{"formula": "Ni3B on Cd2SeTe(001)", "xc": "ML-DFT-r2SCAN", "interfacial energy [J/m²]": 1.31}
{"formula": "As2SiS5", "sg": "P1", "xc": "ML-r²SCAN+rVV10", "estimated band-gap energy [eV]": 2.09}
{"formula": "TiS3(001) with a BaO2H2(10-1) overlayer, coincidence cell 3", "xc": "ML-r²SCAN+rVV10 with HSE06 band edges", "VBM of the film relative to the substrate [eV]": -0.58}
{"formula": "InAs/GaAs1−xSbx (x = 0.4375) heterostructure on a (001) GaAs substrate", "xc": "ML-HSE06+SOC", "remark": "this method failed a lab check", "VBM of the first layer relative to the second layer [eV]": -0.22}
{"formula": "InxGa1−xAs (x = 0.8125)/In0.25Al0.1875Ga0.5625Sb heterostructure on a (001) In0.625Al0.375As substrate", "xc": "ML-HSE06+SOC", "remark": "this method failed a lab check", "VBM of the first layer relative to the second layer [eV]": -0.76}
{"formula": "monoclinic BaCa3F14Tl2", "sg": "P21/c, monoclinic", "xc": "ML-r²SCAN and r²SCAN+rVV10", "static εr": 10.2}
{"formula": "a-B0.55Si0.45OxNy (N/(N+O) = 0.1)", "xc": "ML-r²SCAN with HSE06's shift", "remark": "a learned potential made the glass; this method failed a lab check", "estimated Tauc-plot optical bandgap [eV]": 6.22}
{"formula": "YScO3", "sg": "Pnma", "case": "(011) surface", "xc": "ML-DFT-r2SCAN", "E_surf [J/m²]": 1.57}
{"formula": "a-As15Ge17S68", "xc": "ML-r²SCAN+D3", "remark": "a learned potential made the glass", "estimated band gap Eg excluding band-tail states [eV]": 2.38}
{"formula": "a-As7Ga11Ge16Se10Te56", "xc": "ML-DFT-HSE06", "remark": "a learned potential made the glass", "estimated band gap Eg excluding band-tail states [eV]": 1.40}
{"formula": "tetragonal AuIn2K", "sg": "P4/mmm, tetragonal", "case": "(210) slab", "xc": "ML-r²SCAN+rVV10", "E_surf [J/m²]": 0.45}
{"formula": "CoNi/ZrO2, with 4.5 interfacial O atoms per nm²", "xc": "ML-DFT-r2SCAN", "remark": "a learned potential made the glass; this method failed a lab check", "effective work function [eV]": 4.98}
{"formula": "CuPd(110) on ZrSiO4(100) (zircon structure)", "xc": "ML-r²SCAN+rVV10 with HSE06 band edges", "electron injection barrier [eV]": 2.33}
{"formula": "Ba2HgSe3", "sg": "Pnma", "xc": "ML-r²SCAN and r²SCAN+rVV10", "high-frequency dielectric constant": 6.45}
{"formula": "Bi2Se3(0001) with a ZnGeAs2(110) overlayer", "xc": "ML-r²SCAN+rVV10 with HSE06 band edges", "VBM of the film relative to the substrate [eV]": 0.80}
{"formula": "trigonal GeMgSe2", "sg": "P-3m1, trigonal", "case": "magnesium monovacancy (V_Mg), in the growth that favours it most", "xc": "ML-r²SCAN+rVV10 with HSE06 band edges", "remark": "further charges may be stable", "formation energy for EF in the middle of the band gap [eV]": -0.62}
{"formula": "Sr4Sn3O10", "sg": "C2/c", "xc": "ML-DFT-r2SCAN", "average electron effective mass [m₀]": 0.37}
{"formula": "orthorhombic BaBr3Rb", "sg": "Pnma, orthorhombic", "case": "at 300 K", "xc": "ML-r²SCAN+rVV10", "lattice thermal conductivity without isotope scattering [W m-1 K-1]": 0.37}
{"formula": "Ca5MoN5", "sg": "Pbcm", "case": "(100) surface", "xc": "ML-DFT-r2SCAN", "E_surf [J/m²]": 0.89}
{"formula": "BaSnO3(100) with a SnS(100) overlayer", "xc": "ML-r²SCAN+rVV10 with HSE06 band edges", "VBM of the film relative to the substrate [eV]": 2.41}
{"formula": "Mg0.125Cd0.1875Zn0.6875O/Mg0.375Cd0.0625Zn0.5625O on GaN(0001)", "xc": "ML-HSE06+SOC", "remark": "this method failed a lab check", "VBM of the first layer relative to the second layer [eV]": 0.27}
{"formula": "RaCoOsO6", "sg": "P312", "xc": "ML-DFT-HSE06", "high-frequency dielectric constant": 5.34}
{"formula": "amorphous Nb48Hf30K22 oxide", "xc": "ML-r²SCAN+rVV10", "remark": "a learned potential made the glass", "modulus of elasticity in tension [GPa]": 68}
{"formula": "orthorhombic Cr2O5Te", "sg": "Pnma, orthorhombic", "xc": "ML-DFT-HSE06", "estimated band-gap energy [eV]": 2.66}
{"formula": "rhombohedral Ag2BaGd2Sn2", "sg": "R-3m, rhombohedral", "xc": "ML-DFT-r2SCAN", "E_form [eV per atom]": -0.59}
{"formula": "NbRu3", "sg": "Pm-3m", "case": "(211) surface", "xc": "ML-DFT-r2SCAN", "r2SCAN-calculated hydrogen adsorption energy ΔE_H [eV]": -0.85}
{"formula": "amorphous As7Se83Te10", "xc": "ML-DFT-r2SCAN", "remark": "a learned potential made the glass", "εs": 11.2}
{"formula": "AgCrHfS4", "sg": "Cm", "xc": "ML-DFT-r2SCAN", "average electron effective mass [m₀]": 0.86}
{"formula": "tetragonal F4SnSr", "sg": "P4/nmm, tetragonal", "case": "(001) slab", "xc": "ML-DFT-r2SCAN", "E_surf [J/m²]": 0.13}
{"formula": "Fe87Hf2Nb5Ta6 metallic glass", "xc": "ML-DFT-r2SCAN", "remark": "a learned potential made the glass", "density (d) [g cm⁻³]": 8.77}
{"formula": "largely disordered LuZr/Al2O3, with 2 interfacial O atoms per nm²", "xc": "ML-DFT-r2SCAN", "remark": "a learned potential made the glass", "work per unit area to separate the interface without relaxation [J/m²]": 4.28}
{"formula": "Fe(110)–single-layer InSe interface", "xc": "ML-r²SCAN+rVV10 with HSE06 band edges", "remark": "this method failed a lab check", "electron injection barrier [eV]": 0.65}